ML-r²SCAN+rVV10 predicts that two-layer PbAs₂S₄ (remark: this method failed a lab check) has a work of adhesion (W_ad) of 0.296 J m⁻².

ML-r²SCAN+rVV10 predicts that two-layer AcTe₂Se (remark: this method failed a lab check) has a work of adhesion (W_ad) of 0.361 J m⁻².

ML-r²SCAN+rVV10 gives bilayer Mn3Te4 (remark: this method failed a lab check) a work of adhesion (W_ad) of 0.505 J m⁻².

ML-r²SCAN+rVV10 predicts that two-layer In₂SeS (remark: this method failed a lab check) has a work of adhesion (W_ad) of 0.249 J m⁻².

ML-r²SCAN+rVV10 gives bilayer CuInP2Se6 (remark: this method failed a lab check) a work of adhesion (W_ad) of 0.277 J m⁻².

ML-r²SCAN+rVV10 gives two-layer CdSe (remark: this method failed a lab check) a work of adhesion (W_ad) of 0.290 J m⁻².

ML-r²SCAN+rVV10 predicts that two-layer ZrCl₂ (remark: this method failed a lab check) has a work of adhesion (W_ad) of 0.251 J m⁻².

ML-r²SCAN+rVV10 predicts that two-layer Hf₃Se₂ (remark: this method failed a lab check) has a work of adhesion (W_ad) of 0.502 J m⁻².